| Compound | Theory | Remark | W_sep [J m-2] |
|---|---|---|---|
| orthorhombic iridium monosilicide (010)/hexagonal tantalum diboride (101̄2) | ML-r²SCAN+rVV10 | this method failed a lab check | 3.90 |
| Cmcm LaRh(111) on Fm-3m Al(100) | ML-r²SCAN+rVV10 | this method failed a lab check | 2.58 |
| hexagonal SrAgP(101̄0)/orthorhombic calcium hydride (100) | ML-r²SCAN+rVV10 | this method failed a lab check | 0.72 |
| monoclinic SrBi₂O₄(100)/trirutile magnesium antimonate (100) | ML-r²SCAN+rVV10 | this method failed a lab check | 0.38 |
| cubic cobalt disilicide (111)/hexagonal tungsten carbide (101̄0) | ML-r²SCAN+rVV10 | this method failed a lab check | 3.69 |
| F-43m CuCl(110) on Pnma SrH2(001), fit 2 | ML-r²SCAN+rVV10 | this method failed a lab check | 1.06 |
| cubic Cu₃Au(111)/cubic zinc aluminate (110) | ML-r²SCAN+rVV10 | this method failed a lab check | 1.16 |
| cubic magnesium ditelluride (100)/cubic barium sulfide (100) | ML-r²SCAN+rVV10 | this method failed a lab check | 0.35 |
| tetragonal tin(110)/γ-Ca₂GeO₄(100) | ML-r²SCAN+rVV10 | this method failed a lab check | 0.65 |
| Cmcm YGe(001) on P-3m1 BaMg2As2(0001) | ML-r²SCAN+rVV10 | this method failed a lab check | 1.13 |
| corundum-type chromia(0001)/tetragonal silver orthosilicate (110) | ML-r²SCAN+rVV10 | this method failed a lab check | 1.62 |
| cubic sodium bromide (100)/tetragonal SrAu₂O₄(100) | ML-r²SCAN+rVV10 | this method failed a lab check | 0.76 |